Values estimated by a neural network for known or invented materials (not first-principles results).

We ran ML-DFT (r2SCAN) on TiAlOx glass (Ti:Al = 57:43) (remark: a learned potential made the glass) and found that its static relative permittivity is 19.2.
When a (001)-oriented surface of Cd3CaLiCs3As4 in Cmcm, No. 63 is calculated with ML-DFT (r2SCAN), the ionization potential is 1.68 eV.
When amorphous Te59Y41 oxide is calculated with an ML model of a learned potential, the mass density (ρ) is 4.82 g/cc.
We ran ML-r²SCAN+rVV10 on LaRbTe5 in Cm, No. 8 and found that its predicted electronic band gap is 0.43 eV.